Estimates from a network trained on simulations for materials that may not exist (not simulated directly)

Crystal & Space group & Functional & Static permittivity \\
\hline
LiGe2(OH)6Cl & P63/mcm & ML-r2SCAN and r2SCAN+rVV10 & 6.6 \\
RbS$_3$ & P2$_1$/c & ML-r2SCAN and HSE06 & 6.45 \\
Sr$_{15}$TiV$_{12}$O$_{47}$ & C2/c & ML-HSE06 hybrid DFT & 14.5 \\
Li$_7$TaO$_6$ & R3 & ML-r2SCANh & 12.3 \\
BeAl$_2$Te$_2$Se$_2$ & P1 & ML-r2SCAN and r2SCAN+rVV10 & 8.7 \\
CsLa$_3$O$_5$ & Pnma & ML-r2SCAN and HSE06 & 20.5 \\
ZnSiAs2 & Pna21 & ML-r2SCAN meta-GGA & 12.3 \\
CdIn$_{18}$P$_{18}$S & R3 & ML-r2SCANh & 11.9 \\